# Estimates from a network trained on simulations for known or invented materials (not calculations)

When the wolframite-structured indium tantalate (010)–iron(110) interface is calculated with ML-r2SCAN+rVV10 (remark: this method failed a lab check), the ideal work of separation is 2.0 J/m^2.

We ran ML-DFT (r2SCAN) on the Pt₃Cu₂ (112̄0) surface in P3m1, no. 156 and found that its E_surf is 1.9 J/m^2.

When Cs3TcF7 in Cm is calculated with ML-r2SCAN+rVV10, the valence-band hole effective mass is 48 m₀.

We ran ML-r2SCAN+rVV10 with HSE06 band edges on the cubic TiPtSn(100)/trigonal Cs₂PtC₂(101̄0) interface and found that its barrier height for holes going from TiPtSn to Cs₂PtC₂ is -0.3 eV.

We ran ML-DFT (r2SCAN) on RbBa2Sc4 in I4/mmm and found that its predicted VBM–CBM gap is 0.0 eV.

We ran ML-DFT (r2SCAN) on Sr12Ca8I5N10Cl2F3 in R-3m and found that its valence-band hole effective mass is 9 m₀.

We ran ML-r2SCAN+U+rVV10 on MgMoIBr₃O in Cm, no. 8 and found that its valence-band hole effective mass is 1.1 m₀.

We ran ML-r2SCAN+rVV10 on Tc₃CCl₃F₁₆ in C2/c, no. 15 and found that its effective mass of electrons is 42 m₀.